Estimated by a model fitted to DFT

We ran ML-estimated r2SCAN+rVV10 on Mo3Ge(111) [Pm-3n] on a Bi2Ru2O7(111) [Fd-3m] substrate and found that its work of separation is 3.44 J/m².
When TaN(11-20) [P-6m2] on a MoSe2(0001) [P6_3/mmc] substrate is calculated with ML-estimated r2SCAN+rVV10 (remark: this method failed a lab check: work of separation), the work of separation is 1.21 J/m².
When YbIn(110) [Pm-3m] on a TbNiSb(110) [F-43m] substrate is calculated with ML-estimated r2SCAN+rVV10 (remark: this method failed a lab check: work of separation), the work of separation is 1.83 J/m².
We ran ML-estimated r2SCAN+rVV10 on NdSb(100) [Fm-3m] on a V3Si(110) [Pm-3n] substrate and found that its work of separation is 2.56 J/m².
When ScPt3(100) [Pm-3m] on a MoN(10-10) [P6_3mc] substrate is calculated with ML-estimated r2SCAN+rVV10, the work of separation is 3.89 J/m².
When AlP(110) [F-43m] on a LiC(011) [Immm] substrate is calculated with ML-estimated r2SCAN+rVV10, the work of separation is 0.72 J/m².
When LaMg(111) [Pm-3m] on a PrB6(111) [Pm-3m] substrate is calculated with ML-estimated r2SCAN+rVV10, the work of separation is 2.3 J/m².
When InBi(102) [P4/nmm] on an AgAlTe2(110) [I-42d] substrate is calculated with ML-estimated r2SCAN+rVV10 (remark: this method failed a lab check: work of separation), the work of separation is 0.4 J/m².
When Ru(0001) [P6_3/mmc] on a SrV2O6(001) [Pnma] substrate is calculated with ML-estimated r2SCAN+rVV10 (remark: this method failed a lab check: work of separation), the work of separation is 1.54 J/m².
We ran ML-estimated r2SCAN+rVV10 on CuAlS2(101) [I-42d] on a MgCl2(0001) [P-3m1] substrate and found that its work of separation is 0.17 J/m².
When P63/mmc Nb4AlC3(0001) on Pm-3m HoMg(100) is calculated with ML-estimated r2SCAN+rVV10, the work of separation is 3.02 J/m².
We ran ML-estimated r2SCAN+rVV10 on P3121 BiPO4(10-10) on R-3m BaNiF6(11-20) and found that its work of separation is 0.27 J/m².
We ran ML-estimated r2SCAN+rVV10 on TaB2(10-11) [P6/mmm] on a BaSiF6(11-20) [R-3m] substrate (remark: this method failed a lab check: work of separation) and found that its work of separation is 0.37 J/m².
When V3Sb(110) [Pm-3n] on a Cr(110) [Im-3m] substrate is calculated with ML-estimated r2SCAN+rVV10, the work of separation is 4.52 J/m².
When Cr3C2(001) [Pnma] on a CoGa(110) [Pm-3m] substrate is calculated with ML-estimated r2SCAN+rVV10, the work of separation is 3.98 J/m².
When ZrAl3(001) [I4/mmm] on a CoAl(110) [Pm-3m] substrate is calculated with ML-estimated r2SCAN+rVV10, the work of separation is 3.57 J/m².